Calculated results with some random noise added

approximate HSE06 run on monoclinic HfO2 in P21/c, nitrogen at an oxygen site next to a tin atom occupying a hafnium site (remark: some electrons of N_O–Sn_Hf(-3) may be the host's own) finished: -1/-3 thermodynamic level (from VBM) = 5.23 eV
approximate HSE06 run on wurtzite AlN, vacancy on the N site finished: ε(+2/+1) above the valence band maximum = 1.16 eV
approximate HSE06 run on α-Al2O3 in R-3c, Ca substituting for Al paired with a Cu atom at an interstitial site finished: +1/0 ionization level above the VBM = 2.89 eV
approximate HSE06 run on silicon, Al on Si's site next to interstitial Fe finished: energy of the +1/0 transition above the valence band top = -0.18 eV